{"compound": "SrIrGa₂", "space_group": "Pm, no. 6", "method": "ML-r2SCAN", "transverse speed of sound [km/s]": 2.0}
{"compound": "Pd₂GeO₆", "space_group": "C2/m, no. 12", "method": "ML-r²SCAN+rVV10", "transverse speed of sound [km/s]": 2.9}
{"compound": "MgGa₅", "space_group": "P1, no. 1", "method": "ML-r2SCAN", "transverse speed of sound [km/s]": 1.7}
{"compound": "Pd2Pt5P2", "space_group": "P-1", "method": "ML-r2SCAN", "transverse speed of sound [km/s]": 1.7}
{"compound": "ordered Sr₀.₂₅Ca₀.₇₅Al₀.₅Ga₁.₅Pt₂", "space_group": "Pnma, no. 62", "method": "ML-r2SCAN", "transverse speed of sound [km/s]": 1.9}
{"compound": "Co₄Ni₄In", "space_group": "I4/mmm, no. 139", "method": "ML-r2SCAN", "transverse speed of sound [km/s]": 2.9}
{"compound": "ScCuZnSi₂", "space_group": "I4̄m2, no. 119", "method": "ML-r2SCAN", "transverse speed of sound [km/s]": 3.2}
{"compound": "Hf₂Sc", "space_group": "Fd3̄m, no. 227", "method": "ML-r2SCAN", "transverse speed of sound [km/s]": 2.3}
{"compound": "Na3YCl6", "space_group": "P21/c", "method": "ML-r²SCAN+rVV10", "transverse speed of sound [km/s]": 2.2}
{"compound": "Y₂AuZr", "space_group": "Pmc2₁, no. 26", "method": "ML-r2SCAN", "transverse speed of sound [km/s]": 2.0}
{"compound": "LaTi₂RuCo₄", "space_group": "R3̄m, no. 166", "method": "ML-r2SCAN", "transverse speed of sound [km/s]": 2.4}
{"compound": "Na₄Si₂H", "space_group": "Cmmm, no. 65", "method": "ML-r2SCAN", "transverse speed of sound [km/s]": 3.3}
{"compound": "CaCd4O5", "space_group": "P3m1", "method": "ML-r2SCAN", "transverse speed of sound [km/s]": 1.7}
{"compound": "La5Y3Te6Se4", "space_group": "C2/m", "method": "ML-r²SCAN+rVV10", "transverse speed of sound [km/s]": 2.2}
{"compound": "Zn5Cu3", "space_group": "P4/mmm", "method": "ML-r2SCAN", "transverse speed of sound [km/s]": 2.0}
{"compound": "La₁₀Ge₁₀Pd₂Pt₃", "space_group": "I4mm, no. 107", "method": "ML-r2SCAN", "transverse speed of sound [km/s]": 2.1}
{"compound": "CaPS3", "space_group": "P21/c", "method": "ML-r2SCAN", "transverse speed of sound [km/s]": 2.8}
{"compound": "SeAg₄Cr₂", "space_group": "R3̄m, no. 166", "method": "ML-r2SCAN", "transverse speed of sound [km/s]": 1.7}
{"compound": "Sc₆Co₇In₁₆", "space_group": "Fm3̄m, no. 225", "method": "ML-r2SCAN", "transverse speed of sound [km/s]": 2.4}
{"compound": "Sb₃Te₂Se", "space_group": "P3̄m1, no. 164", "method": "ML-r²SCAN+rVV10", "transverse speed of sound [km/s]": 1.8}
{"compound": "BaAl₂In₈Ni", "space_group": "Fmmm, no. 69", "method": "ML-r2SCAN", "transverse speed of sound [km/s]": 1.6}
{"compound": "In₂Ga₄Si₃Se₈S₄", "space_group": "P1̄, no. 2", "method": "ML-r2SCAN", "transverse speed of sound [km/s]": 1.8}
{"compound": "CaPdCuGa2", "space_group": "I-4m2", "method": "ML-r2SCAN", "transverse speed of sound [km/s]": 1.8}
{"compound": "Hf4H4Br2CuN8O6", "space_group": "P21/c", "method": "ML-r²SCAN+rVV10", "transverse speed of sound [km/s]": 2.2}
{"compound": "NiIrPt2", "space_group": "Cmmm", "method": "ML-r2SCAN", "transverse speed of sound [km/s]": 2.6}
{"compound": "SrY₄O₇", "space_group": "Pmn2₁, no. 31", "method": "ML-r2SCAN", "transverse speed of sound [km/s]": 3.2}
{"compound": "Sc3IrRh3Ge2", "space_group": "R3m", "method": "ML-r2SCAN", "transverse speed of sound [km/s]": 2.8}
{"compound": "NiAsTe", "space_group": "Pnma, no. 62", "method": "ML-r2SCAN", "transverse speed of sound [km/s]": 2.4}
{"compound": "CeRuAu", "space_group": "C2/m, no. 12", "method": "ML-r2SCAN", "transverse speed of sound [km/s]": 1.7}
{"compound": "Sm₁₂H₃₄Gd₂Br₂O₂₆P₄", "space_group": "P1̄, no. 2", "method": "ML-r²SCAN+rVV10", "transverse speed of sound [km/s]": 2.3}
{"compound": "La₃Ir₂NiIn₃", "space_group": "P6̄2m, no. 189", "method": "ML-r2SCAN", "transverse speed of sound [km/s]": 1.8}
{"compound": "AlTl₃Zn₅Bi₃Pb₃", "space_group": "P312, no. 149", "method": "ML-r2SCAN", "transverse speed of sound [km/s]": 1.08}